Machine-learning estimates, not calculations

ML-estimated r2SCAN gives N_i(+1) in HfO2 in Pca21 (polar orthorhombic) a migration barrier of 1.25 eV. ML-estimated HSE06 gives the S_C-Te_Si complex in 4H-SiC a binding energy of the +1 complex of 1.02 eV. ML-estimated HSE06 gives a single N atom replacing O adjacent to an extra Cl atom between lattice sites in monoclinic ZrO2 in P21/c (remark: shallow levels aren't counted) a transition level above valence band (+5/+4) of 0.99 eV. ML-estimated r2SCAN predicts that Si-site Br with an adjacent Si vacancy, q = -1 in Si (diamond-cubic) has a migration energy of 1.74 eV.